# Machine-learning estimates for materials that may not exist

1. Ga5Sr6 in Immm, neutral Sr vacancy (V_Sr): ML-DFT (r2SCAN) vacancy-induced change in total magnetic moment 0.000 μB
2. LiMo3N4 in I4/mmm: ML-DFT (r2SCAN) ρλ along the most favorable axis 8.4 ×10⁻¹⁶ Ω m²
3. BaCe2CoS5 in I4/mcm: ML-DFT (r2SCAN) m* of holes parallel to the (001) plane 20.9 m_e
4. AgCu4Sc5 in P4/mmm: ML-DFT (r2SCAN) absorption cross section per particle volume (C_abs/V) for a small sphere immersed in water, 700 to 1350 nm 8.8 μm²/μm³
5. MnPtRuSb in F-43m: ML-DFT (r2SCAN) ε_2 at 1 eV excluding the intraband (Drude) term 16.4
6. Gd2O12Sr3W2 in Pn-3m: ML-hybrid DFT (HSE06) magnetic energy difference ΔE = E_other − E_FM (lowest-energy other order) -2 meV per magnetic atom
7. GeNi2Y in R-3m: ML-DFT (PBEsol) DOS(E_F) 0.578 per eV per atom
8. AgGaMgTe3 in Cm: ML-DFT (r2SCAN) ρ_calc 5.09 g/cm^3
9. Fe6NiP2Sc in Fm-3m: ML-DFT (r2SCAN) net spin moment 1.497 μ_B/atom
10. Ba2CuLa3SnY3 in P-4m2: ML-DFT (r2SCAN) minimum reflectance of the dip 49.9 %
11. bcc Cr(110)/cubic K2SnCl6(111) junction, fit 3: ML-r2SCAN+rVV10 dipole-induced potential shift at the interface 0.63 eV
12. As5Cs3O9 in P31m: ML-r2SCAN shifted to the HSE06 gap index of refraction at 589 nm 1.79